Estimated by a model fitted to DFT

crystal; symmetry; case; functional; result
4H-SiC; -; B at a Si site paired with an extra, interstitial N atom; ML-predicted HSE06; charge-neutral pair binding energy 2.94 eV
rutile (TiO2); -; substitutional In on the Ti site as a nearest neighbour of one Mg atom in place of a host Ti atom; estimated HSE06; binding energy (positive if they attract) (In_Ti(0) + Mg_Ti(0) → In_Ti–Mg_Ti(0)) 0.42 eV
monoclinic HfO2; P21/c; W on Hf's site next to interstitial vanadium (V, which isn't a vacancy); ML-predicted HSE; binding energy Eb (positive means attraction) for W_Hf (q = +2) + vanadium_i (q = +2) → (W_Hf–vanadium_i) (q = +4) -0.63 eV
wurtzite GaN; P63mc; complex of Na on the Ga sublattice and substitutional Br on the N site at nearest-neighbour separation; surrogate HSE06; energy lowering upon pairing, Br_N(+2) + Na_Ga(0) → Br_N–Na_Ga(+2) 1.3 eV
α-aluminum oxide; -; defect pair of interstitial vanadium and Ti at the Al position; ML-estimated HSE06; binding energy for Fermi level in the middle of the gap (positive if bound) 0.69 eV
monoclinic ZrO2; P21/c; complex of calcium replacing a zirconium atom and a S_O substitution; surrogate HSE06; binding energy for E_F pinned at mid-gap 0.33 eV
elemental silicon-I; -; interstitial vanadium atom next to an interstitial copper atom; ML-hybrid DFT (HSE06); E_bind for EF at the VBM (energy released on pairing) -0.34 eV
β-Ga2O3; -; Mo at a Ga site next to an extra, interstitial Co atom; ML-HSE06; binding energy associated with Mo_Ga(+2) + Co_i(+2) → Mo_Ga–Co_i(+4) -1.37 eV
romarchite (SnO); -; gallium atom occupying a tin site paired with silicon at a tin site; ML-estimated HSE06; binding energy associated with Ga_Sn(+1) + Si_Sn(0) → Ga_Sn–Si_Sn(+1) 0.15 eV
alpha-quartz SiO2; P3221; nearest-neighbor pair of a V_O vacancy and rhenium in place of one silicon atom; estimated HSE06; binding energy (positive if they attract) (between neutral defects) 1.27 eV
InGaZnO4; P2/m; first-neighbour pair formed by substitutional Y on the In site and the F_i defect, an ordered alloy; estimated HSE06; binding energy (positive if they attract) (Y_In(0) + F_i(+2) → Y_In–F_i(+2)) 0.47 eV
zinc-blende InP; -; vacancy on the In sublattice with the B_In substitutional defect as its nearest neighbour; ML-HSE06; binding energy with pair and constituents neutral 0.16 eV
bixbyite In2O3; -; Si_O-N_i pair; ML-predicted HSE06; binding energy (positive if they attract) (Si_O(+1) + N_i(0) → Si_O–N_i(+1)) 2.73 eV
BN; F-43m; Li_B-Mg_B pair; estimated HSE06; fixed-charge binding energy (q = -3) -1.56 eV
zinc-blende GaAs; F-43m; complex of titanium on the gallium site and a zirconium atom occupying a gallium site; ML-predicted HSE06; binding energy (attraction positive) for Ti_Ga(+1) + Zr_Ga(+1) → Ti_Ga–Zr_Ga(+2) -0.23 eV